# Surrogate-model predictions

When Sr₃Rh₂ZnIn₃ (space group P-62m, no. 189) is calculated with ML-r²SCAN, the bulk modulus −V(∂P/∂V) is 54 GPa.
We ran ML-r²SCAN on Hf₄AlC₂ (space group Cmcm, no. 63) and found that its bulk modulus −V(∂P/∂V) is 170 GPa.